Surrogate-model predictions

Crystal, Symmetry, Case, Method, Remark, Transition level above valence band (0/-1) [eV]
m-hafnium dioxide, -, defect pair of Hf-site Fe and a Hf vacancy defect, ML-estimated HSE, shallow levels aren't counted, 1.16
4H-SiC, P63mc, "interstitial C next to interstitial vanadium (V, which isn't a vacancy)", surrogate HSE, shallow levels aren't counted, 2.68